# Output of a DFT surrogate for known or invented materials

With ML-DFT (r2SCAN), we obtain for Sc7VSn4N2 (Pmmn) a bulk modulus of 93 GPa. Calculations on ZrTh7O16 (P4212) with ML-DFT (r2SCAN) yield an electronic permittivity by r2SCAN of 4.53. With ML-r²SCAN+rVV10 with HSE06 band edges, we obtain for the orthorhombic CaNb2O4(010)/high-temperature barium germanate (001) heterojunction a valence offset (film less substrate) of 4.95 eV. Calculations on Ni with Si in solid solution (550 K) with ML-DFT (r2SCAN) yield a free energy of segregation to grain boundaries of -0.41 eV. With ML-DFT (r2SCAN), we obtain for hafnium oxide with a largely disordered ScIr overlayer (remark: a learned potential made the glass) a unrelaxed work of separation of 4.35 J/m². With ML-r²SCAN+rVV10 with HSE06 band edges, we obtain for the cubic SnF3(111)/tetragonal RbAgO(101) heterojunction a valence offset (film less substrate) of -1.47 eV. With an ML model of a dielectric-dependent hybrid + SOC, we obtain for bismuth scandate/Ba0.5Sr0.5Sn0.25Ti0.75O3 on Ba0.5Ca0.5HfO3(001) (remark: this method failed a lab check) a hole barrier from the first layer into the second of 0.56 eV. Calculations on ZnGaFe2Ni16Ge4 (P4/mmm) with ML-DFT (r2SCAN) yield a bulk modulus of 201 GPa.